Calculated results with some random noise added

## c-elemental silicon, C–Cr defect pair (C_Si–Cr_i)
approximate HSE06 results
binding energy of the complex (isolated defects minus complex) for C_Si^× + Cr_i^× → (C_Si–Cr_i)^×: 0.47 eV

## m-hafnium dioxide, Nb–Zr defect pair (Nb_Hf–Zr_Hf)
approximate HSE06 results
binding energy of the complex (isolated defects minus complex) for neutral defects: 0.09 eV

## wurtzite zinc(II) oxide, Na–Si defect pair (Na_Zn–Si_Zn)
approximate HSE06 results
remark: a level of Na_Zn may be missing
binding energy of the complex (isolated defects minus complex) for neutral defects: 3.24 eV

## hexagonal boron nitride, C–C defect pair (C_B–C_B)
approximate HSE06 results
binding energy of the complex (isolated defects minus complex) for C_B^× + C_B^• → (C_B–C_B)^•: 0.3 eV

## alpha-Al2O3 in R-3c, C on O's site next to Hf on Al's site
approximate HSE06 results
binding energy of the complex (isolated defects minus complex) for neutral defects: 4.26 eV

## w-aluminium nitride, Ga–Li defect pair (Ga_Al–Li_Al)
approximate HSE06 results
binding energy of the complex (isolated defects minus complex) for Ga_Al^× + Li_Al′′ → (Ga_Al–Li_Al)′′: 0.36 eV

## 2H-MoS2 in P63/mmc, F on S's site next to N on S's site
approximate HSE06 results
binding energy of the complex (isolated defects minus complex) for F_S^• + N_S′ → (F_S–N_S)^×: 0.9 eV

## 4H-SiC in P63mc, Cl on C's site next to Si on C's site
approximate HSE06 results
binding energy of the complex (isolated defects minus complex) for Cl_C^× + Si_C^× → (Cl_C–Si_C)^×: -0.14 eV